Hg0.25Cd0.75S0.125Se0.875/Cd0.6875Mg0.3125Se0.9375Te0.0625 on GaSb(001) / ML-HSE06 + spin-orbit coupling (remark: this method failed a lab check) / conduction band step from Hg0.25Cd0.75S0.125Se0.875 to Cd0.6875Mg0.3125Se0.9375Te0.0625: 0.69 eV